These calculated values have been blurred a little, so none is exact

{"formula": "α-quartz SiO2", "sg": "P3_221", "case": "boron-phosphorus pair (BSi–PSi)", "xc": "approximate HSE06", "remark": "the host may rearrange around B_Si–P_Si(-2)", "binding energy of the complex (B_{Si}^-1 + P_{Si}^-1 -> (B_{Si}–P_{Si})^-2, positive means attraction) [eV]": -0.19}
{"formula": "zinc-blende InP", "sg": "F-43m", "case": "oxygen-oxygen pair (OP–OP)", "xc": "approximate HSE06", "binding energy of the complex (neutral pair from neutral constituents, positive means attraction) [eV]": 0.88}
{"formula": "monoclinic HfO2", "sg": "P2_1/c", "case": "tin-vacancy pair (SnHf–VHf)", "xc": "approximate HSE06", "remark": "the host may rearrange around Sn_Hf–v_Hf(0); Sn_Hf–v_Hf can rearrange into a lower defect; the host may rearrange around v_Hf(0)", "binding energy of the complex (neutral pair from neutral constituents, positive means attraction) [eV]": -0.45}
{"formula": "sapphire (Al2O3)", "case": "hafnium-zinc pair (HfAl–ZnAl)", "xc": "approximate HSE06", "binding energy of the complex (EF at midgap, positive means attraction) [eV]": 0.67}
{"formula": "MgO", "sg": "Fm-3m", "case": "gallium-vacancy pair (GaMg–VMg)", "xc": "approximate HSE06", "binding energy of the complex (neutral pair from neutral constituents, positive means attraction) [eV]": 6.08}
{"formula": "c-Si", "case": "phosphorus-nickel pair (P_{Si}–Ni_{i})", "xc": "approximate HSE06", "binding energy of the complex (P_{Si}^+1 + Ni_{i}^0 -> (P_{Si}–Ni_{i})^+1, positive means attraction) [eV]": 0.07}
{"formula": "monoclinic Ga2O3", "case": "hafnium-vacancy pair (HfGa–VGa)", "xc": "approximate HSE06", "remark": "the host may rearrange around Hf_Ga–v_Ga(+1); Hf_Ga–v_Ga can rearrange into a lower defect; v_Ga can rearrange into a lower defect", "binding energy of the complex (Hf_{Ga}^+1 + Vac_{Ga}^0 -> (Hf_{Ga}–Vac_{Ga})^+1, positive means attraction) [eV]": 0.18}
{"formula": "InGaZnO4", "sg": "P2/m", "case": "aluminum-fluorine pair (Al_{Ga}–F_{i}), an ordered alloy", "xc": "approximate HSE06", "remark": "Al_Ga–F_i(+1) can rearrange into a lower defect; Al_Ga–F_i can rearrange into a lower defect; F_i(+1) can rearrange into a lower defect; F_i can rearrange into a lower defect", "binding energy of the complex (Al_{Ga}^0 + F_{i}^+1 -> (Al_{Ga}–F_{i})^+1, positive means attraction) [eV]": -0.27}
{"formula": "ordered Hf0.5Zr0.5O2", "sg": "Pc", "case": "lanthanum-yttrium pair (LaZr–YZr), an ordered alloy", "xc": "approximate HSE06", "remark": "the host may rearrange around La_Zr–Y_Zr(+1); the host may rearrange around La_Zr(+1)", "binding energy of the complex (La_{Zr}^+1 + Y_{Zr}^0 -> (La_{Zr}–Y_{Zr})^+1, positive means attraction) [eV]": 0.83}
{"formula": "monoclinic ZrO2", "sg": "P21/c", "case": "C on O's site next to Ti on Zr's site", "xc": "approximate HSE06", "binding energy of the complex (C_{O}^+2 + Ti_{Zr}^0 -> (C_{O}–Ti_{Zr})^+2, positive means attraction) [eV]": 1.35}
{"formula": "wurtzite GaN", "case": "boron-manganese pair (BGa–MnGa)", "xc": "approximate HSE06", "binding energy of the complex (neutral pair from neutral constituents, positive means attraction) [eV]": -0.03}
{"formula": "4H-SiC", "sg": "P6_3mc", "case": "arsenic-boron pair (AsSi–BC)", "xc": "approximate HSE06", "binding energy of the complex (EF at the VBM, positive means attraction) [eV]": 0.79}
{"formula": "anatase TiO2", "case": "nitrogen-hydrogen pair (N_{O}–H_{i})", "xc": "approximate HSE06", "remark": "the host may rearrange around N_O–H_i(+8); N_O–H_i(+8) may not be converged; the host may rearrange around N_O(+7); N_O(+7) may not be converged", "binding energy of the complex (N_{O}^+7 + H_{i}^+1 -> (N_{O}–H_{i})^+8, positive means attraction) [eV]": -0.68}
{"formula": "beta-Si3N4", "case": "boron-carbon pair (BSi–CN)", "xc": "approximate HSE06", "binding energy of the complex (B_{Si}^0 + C_{N}^+1 -> (B_{Si}–C_{N})^+1, positive means attraction) [eV]": 1.08}
{"formula": "2H-AlN", "case": "beryllium-beryllium pair (BeAl–BeAl)", "xc": "approximate HSE06", "binding energy of the complex (neutral pair from neutral constituents, positive means attraction) [eV]": 0.42}
{"formula": "2H-MoS2", "sg": "P6_3/mmc", "case": "tungsten-vacancy pair (WMo–VMo)", "xc": "approximate HSE06", "binding energy of the complex (EF at the VBM, positive means attraction) [eV]": -0.25}